Neural-network predictions (not calculations).

monoclinic CdCaNa2Si2O7 (space group P2, #3) / ML-r2SCAN shifted to the HSE06 gap / efficiency of an ideal solar cell 0.5 μm thick by direct absorption: 0.0 %
orthorhombic Al3Ir2Sr (space group Cmcm, #63) / ML-r2SCAN / unscreened plasma energy of free electrons: 3.49 eV
NbCrSi (space group P-62m) / ML-r2SCAN / vibrational free energy (1000 K): -281 meV/atom
orthorhombic bismuth thiophosphate (BiPS4) (space group I222, #23) / ML-r2SCAN+rVV10 / density: 4.17 g/cm³